Estimated by a model fitted to DFT

With surrogate r2SCAN+rVV10, we obtain for Im-3m sodium (110) on a P-6m2 tungsten mononitride (0001) substrate a work of separation of 2.86 J/m². Calculations on P-4m2 InGaP2(112) [zincblende (110)] on F-43m YPtSb(110) with surrogate r2SCAN+rVV10 yield a work of separation of 1.27 J/m². With surrogate r2SCAN+rVV10, we obtain for Pmc21 AlGaN2(100) [wurtzite (11-20)] on R-3m RbLuS2(0001) a work of separation of 0.33 J/m². With surrogate r2SCAN+rVV10, we obtain for Cmcm YGe (001) on an I4/mcm cobalt distannide (100) substrate a work of separation of 1.57 J/m². With surrogate r2SCAN+rVV10, we obtain for Pm-3n tungsten (110) on an I4_1/a strontium tungstate (101) substrate (remark: this method failed a lab check: work of separation) a work of separation of 1.27 J/m². With surrogate r2SCAN+rVV10, we obtain for Pm-3n Mo3Ge(100) on Fm-3m Th(100) a work of separation of 3.54 J/m². With surrogate r2SCAN+rVV10, we obtain for the scheelite-type calcium tungstate (112)/beryllium (0001) interface (remark: this method failed a lab check: a work of adhesion's change between two substrates) a work of separation of 0.7 J/m². Calculations on P2_12_12 Pd7Se4 (100) on a R-3c gallium oxide (01-12) substrate with surrogate r2SCAN+rVV10 (remark: this method failed a lab check: work of separation) yield a work of separation of 1.16 J/m². With surrogate r2SCAN+rVV10, we obtain for P4_2/mnm ruthenium dioxide (110) on a P4_132 Mo3Al2C (100) substrate a work of separation of 3.6 J/m². With surrogate r2SCAN+rVV10, we obtain for Pmmn TaNi3 (010) on a P-3m1 palladium ditelluride (0001) substrate a work of separation of 2.68 J/m². Calculations on P4/mbm V3B2 (201) on a Fm-3m lithium bromide (100) substrate with surrogate r2SCAN+rVV10 (remark: this method failed a lab check: work of separation) yield a work of separation of 0.68 J/m². With surrogate r2SCAN+rVV10, we obtain for Pnnm bismuth oxysulfide (110) on a C2/m aluminum niobate (001) substrate a work of separation of 1.02 J/m². With surrogate r2SCAN+rVV10, we obtain for Pm-3m praseodymium hexaboride (111) on an I4/m barium calcium tungstate (101) substrate (remark: this method failed a lab check: work of separation) a work of separation of 1.22 J/m². Calculations on I4/m Ti5Se4 (100) on a Pbcn ditungsten carbide (010) substrate with surrogate r2SCAN+rVV10 yield a work of separation of 2.47 J/m². With surrogate r2SCAN+rVV10, we obtain for P6_3/mmc zirconium (0001) on a Pmn2_1 copper zinc silicon sulfide (010) substrate (remark: this method failed a lab check: work of separation) a work of separation of 1.81 J/m². Calculations on P4/nmm Ta2Se(001) on R-3m ScAlCO(01-12) with surrogate r2SCAN+rVV10 (remark: this method failed a lab check: work of separation) yield a work of separation of 0.55 J/m².